Estimated by a model fitted to DFT

compound & theory & work of separation W_sep [J m⁻²] \\
\hline
body-centered cubic Nb (100) grown on cubic ScS (100) & ML-estimated r²SCAN+rVV10 & 2.16 \\
R-3m CdCN2(01-12) on P41212 SiO2(001) & ML-estimated r²SCAN+rVV10 & 1.47 \\